A fitted model's guesses for real and hypothetical materials:

formula	symmetry	method	remark	estimated lowest direct energy gap with spin–orbit effects [eV]
Dy₂SeS₂	R3̄m, No. 166	ML-r2SCAN+rVV10	4f levels left out	2.9